ML-r2SCAN+rVV10 predicts that Ag₄SbTe₂ (C2, monoclinic) has a shear modulus of 13 GPa.
ML-r²SCAN predicts that Ti₄Ir₅Ga (P4/mmm, tetragonal) has a shear modulus of 98 GPa.
ML-r²SCAN gives TbCrSn₂ (P4/nmm, tetragonal) a shear modulus of 41 GPa.
ML-r²SCAN gives Sc2NiIr2Ru2Pt (F-43m) a shear modulus of 80 GPa.
ML-r2SCAN+rVV10 predicts that Ba₄Ca₂Ni₁₈As₁₅ (Cm, monoclinic) has a shear modulus of 35 GPa.
ML-r²SCAN gives Ba₂SrMg₂ZnIn₂Ga₄ (C2/m, monoclinic) a shear modulus of 28 GPa.
ML-r²SCAN gives Y9Al2Zn4Ge8Au4 (P3m1) a shear modulus of 51 GPa.
ML-r²SCAN gives Li₂ZnO₂ (P2₁/c, monoclinic) a shear modulus of 51 GPa.
ML-r²SCAN predicts that ScTa₃Mn₈ (Cm, monoclinic) has a shear modulus of 98 GPa.
ML-r²SCAN gives Ag₃BiO₃ (P3̄1m, trigonal) a shear modulus of 15 GPa.
ML-r²SCAN predicts that BaCu₆Si₂ (P4/mmm, tetragonal) has a shear modulus of 40 GPa.
ML-r²SCAN predicts that CaAlFeSi₂ (C2/m, monoclinic) has a shear modulus of 57 GPa.
ML-r²SCAN predicts that LuScO₂I₂ (Pmm2, orthorhombic) has a shear modulus of 18 GPa.
ML-r²SCAN gives Ag₃RbS₄ (P4̄3m, cubic) a shear modulus of 8 GPa.
ML-r2SCAN+D4 predicts that indium monosulfide (InS) (I4/mcm, tetragonal) has a shear modulus of 20 GPa.
ML-r2SCAN+rVV10 gives SrCuPF (P3₁21, trigonal) a shear modulus of 37 GPa.
ML-r²SCAN predicts that Ca₂Ni₃Mo₅O₂₀ (P2/c, monoclinic) has a shear modulus of 40 GPa.
ML-r²SCAN gives RuIr₃Sn₈ (Pm3̄m, cubic) a shear modulus of 35 GPa.
ML-r2SCAN+rVV10 predicts that Ag₃SnBi₂Pd₆ (P3, trigonal) has a shear modulus of 25 GPa.
ML-r²SCAN gives Ba₄Mg₄Al₇Sn₄Ge (P6̄m2, hexagonal) a shear modulus of 29 GPa.
ML-r²SCAN predicts that CrCo₃ (P6₃/mmc, hexagonal) has a shear modulus of 108 GPa.
ML-r²SCAN gives V₅MoN₆ (P6̄2m, hexagonal) a shear modulus of 249 GPa.
ML-r²SCAN gives Ba₂UTe₅ (Pnma, orthorhombic) a shear modulus of 17 GPa.
ML-r²SCAN gives Rb₆CaF₈ (Fm3̄m, cubic) a shear modulus of 13 GPa.
ML-r2SCAN+rVV10 gives Cs3Tb3Sc2Sn5H2S15 (Cmcm) a shear modulus of 20 GPa.
ML-r2SCAN+rVV10 predicts that K4SnS4 (P-43n) has a shear modulus of 10 GPa.
ML-r2SCAN+U gives MnCo₂IrO₈ (Cmmm, orthorhombic) a shear modulus of 114 GPa.
ML-r2SCAN+rVV10 gives CuCd2BSe4 (Pn-3) a shear modulus of 22 GPa.
ML-r2SCAN+D4 predicts that Sm4F3 (R-3m) has a shear modulus of 28 GPa.
ML-r²SCAN gives Y₅Ir₂ (C2/c, monoclinic) a shear modulus of 23 GPa.
ML-r²SCAN predicts that CaMn₂Zn₄Al (P4/mmm, tetragonal) has a shear modulus of 38 GPa.
ML-r²SCAN predicts that AuGaAg (F-43m) has a shear modulus of 13 GPa.